monoclinic Sn$_3$TiNb$_4$O$_{12}$N$_4$ (Cm, #8) by ML-HSE06 → V/N 12.3 Å³/atom